Estimates from a network trained on simulations for materials that may not exist (not first-principles results):

| Compound | Space group | System | Functional | Remark | Result |
|---|---|---|---|---|---|
| Sr3Ga3Al | C2/m | - | ML-r²SCAN | - | enthalpy of formation -0.46 eV/atom |
| Mn3In5 | I4/mmm | neutral In vacancy, In-rich | ML-r²SCAN | - | ΔEf 0.60 eV |
| MnGe5O12 | Cmc21 | (001) surface | ML-r²SCAN | - | E_surf 1.27 J/m2 |
| Mo6RhTe6 homobilayer | - | - | ML-r2SCAN+rVV10 | this method failed a lab check | work of separation W_sep 0.351 J/m2 |
| CuC3N7H2 | P21/c | - | ML-HSE | - | predicted E_gap 3.27 eV |
| Pm-3m MgAu(100) on C2/m In2Ge2O7(010) | - | - | ML-r2SCAN+rVV10 with HSE06 band edges | this method failed a lab check | n-type Schottky barrier height -0.11 eV |
| Ti2Ru3O10 | Cmmm | - | ML-r²SCAN | - | bulk modulus B 251 GPa |
| TlGdBeF6 | P-1 | - | ML-r²SCAN | without LO-TO splitting | highest phonon wavenumber at q = 0 (without LO–TO splitting) 820 cm^-1 |
| W–Ti glass (62 at.% W and 38 at.% Ti) | - | - | ML-r²SCAN | a learned potential made the glass | E_form 0.26 eV/atom |
| Ti3SnO8 | Cmmm | - | ML-HSE06, on the structure from r2SCAN | - | HSE06 electronic dielectric constant 5.47 |
| amorphous Ga29Ge7Sb3Se61 | - | - | ML-r2SCAN+rVV10 | a learned potential made the glass | E_form -0.48 eV/atom |
| Ni6Rh2Au | P42/mnm | - | ML-r²SCAN | - | enthalpy of formation 0.06 eV/atom |
| interface of In0.375Al0.5Ga0.125Sb with In0.875Al0.125As0.875Sb0.125 grown on InSb(110) | - | - | ML-HSE06+SOC | this method failed a lab check | VBO (first layer relative to the second layer) 0.10 eV |
| Sr2CaZn15Pd18 | P-6m2 | - | ML-r²SCAN | - | shear modulus G 41.7 GPa |
| Bi16O7SeF32 | Pmmn | (012) surface | ML-r2SCAN+rVV10 | - | E_surf 0.53 J/m2 |
| Ca3SiO(110) [Pnma] on top of CuInSe2(101) [I-42d], coincidence cell 2 | - | - | ML-r2SCAN+rVV10 with HSE06 band edges | - | VBO (film relative to the substrate) 0.93 eV |
| Ba6Mg2TiSi3O16 | I41/a | - | ML-r2SCAN+U | - | predicted E_gap 4.07 eV |
| K9Mo6BrCl2O21 | Amm2 | - | ML-DD-RSH-CAM with spin-orbit coupling | - | predicted E_gap 7.18 eV |
| amorphous Co65Sc22B13 oxide | - | - | ML-r2SCAN with HSE06's shift | a learned potential made the glass; this method failed a lab check | predicted Tauc optical gap 3.96 eV |
| Lu2CaSe4 | Fd-3m | - | ML-r2SCAN+rVV10 | - | bulk modulus B 56 GPa |
| AlPtBr6 | P-31m | - | ML-r2SCAN+U+rVV10 | - | enthalpy of formation -0.72 eV/atom |
| SrBiAgTe3 | P21/m | - | ML-r²SCAN | - | static εr 32.6 |
| NiSiO3 | C2/m | - | ML-HSE06 with spin-orbit coupling where it matters, over all directions | - | CBM effective mass 10.9 m_0 |
| HfTiO2Se2 | P21 | - | ML-r2SCAN+rVV10 | - | bulk modulus B 111 GPa |